IrOs2SbTe5 (space group Pnma) by ML-DFT-r2SCAN => effective mass of electrons 0.66 m₀
TlBi4In7S18 (space group Pm) by ML-DFT-r2SCAN => effective mass of electrons 0.56 m₀
RhPSe (space group P2_1/c) by ML-r2SCAN+rVV10 => effective mass of electrons 0.60 m₀
Na2Ce2CoO6 (space group Ibam) by ML-r2SCAN+U => effective mass of electrons 33 m₀
CsY2AgSe2O8 (space group P2_1/m) by ML-DFT-r2SCAN => effective mass of electrons 1.47 m₀
Ce4Mn3Zn3Se6S6 (space group P-1) by ML-r2SCAN+rVV10 => effective mass of electrons 7.0 m₀
FH4SrBO4 (space group Pna2_1) by ML-r2SCAN, without spin-orbit coupling, over all directions => effective mass of electrons 0.52 m₀
K3Sr3GaAs4 (space group P63mc) by ML-r2SCAN+rVV10 => effective mass of electrons 0.229 m₀
TlBSe3 (space group Cc) by ML-HSE06 + spin-orbit coupling => effective mass of electrons 0.50 m₀
YScMoO6 (space group P-31c) by ML-DFT-r2SCAN => effective mass of electrons 2.38 m₀
ordered Ba0.25Sr1.75SiO4 (space group P1) by ML-DFT-r2SCAN => effective mass of electrons 0.48 m₀
vacancy-ordered double perovskite rubidium hexaiodoplatinate(IV) by ML-r2SCAN+rVV10 => effective mass of electrons 0.32 m₀
CsLu3Cu2Te6 (space group C2/m) by ML-r2SCAN+rVV10 => effective mass of electrons 0.45 m₀
ScBr4 (space group P2_1/c) by ML-r2SCAN+U+rVV10 => effective mass of electrons 7.4 m₀
ScAlF6 (space group R-3) by ML-DFT-r2SCAN => effective mass of electrons 13.0 m₀
NaCdInF6 (space group P4_2nm) by ML-DFT-r2SCAN => effective mass of electrons 0.54 m₀
Be7Te7PbS (space group Pnma), carriers: electrons by ML-HSE06 with spin-orbit coupling where it matters, over all directions => effective mass of electrons 0.46 m₀
BaGa4O7 (space group Pmn21) by ML-HSE06 with spin-orbit coupling where it matters, over all directions => effective mass of electrons 0.37 m₀
SrF(OF) (space group P4/nmm) by ML-DFT-r2SCAN => effective mass of electrons 1.83 m₀
Sr2(AlO3)F (space group Ima2) by ML-DFT-r2SCAN => effective mass of electrons 0.50 m₀
BaAgB9O15 (space group R3c) by ML-DFT-r2SCAN => effective mass of electrons 0.74 m₀
La2Er3Ta5O20 (space group C2/c) by ML-DFT-r2SCAN => effective mass of electrons 2.9 m₀
Hf5H6O4Te3 (space group C2/c) by ML-r2SCAN+rVV10 => effective mass of electrons 1.06 m₀
Zn5SeS4 (space group I-4m2) by ML-r2SCAN+rVV10 => effective mass of electrons 0.191 m₀